FeTi2O in P6_3/mmc, interstitial O diffusion, path: the easiest
functional: ML-r2SCAN on a learned potential's paths
Em: 1.50 eV